Machine-learning estimates, not calculations

ML-estimated HSE06 hybrid DFT gives migration of the P interstitial in 4H-SiC (+1 charge state) a migration barrier of 1.61 eV. surrogate HSE06 hybrid DFT gives migration of the C interstitial in garnet Y3Al5O12 (+4 charge state) a migration barrier of 1.45 eV. ML-estimated r2SCAN meta-GGA predicts that migration of the Mn interstitial in zinc telluride ZnTe (+3 charge state) has a migration barrier of 0.84 eV. ML-predicted r2SCAN meta-GGA predicts that diffusion of O-site Cl via O vacancies in magnesium oxide MgO (-1 charge state) has a migration barrier of 5.15 eV.